Estimates, from a fitted model

# ML-estimated thermal conductivity k [W/(m K)]; ML-estimated atomic volume Ω [Å^3]; ML-estimated θ_D [K]
Rb2OsI6 = 0.55 40 96.6
K3Ba2Bi2I11Cl2 = 0.287 42 114
Cd0.19Mn0.81Te = 1.96 30 159
BaK2SnSe4 = 0.92 32 170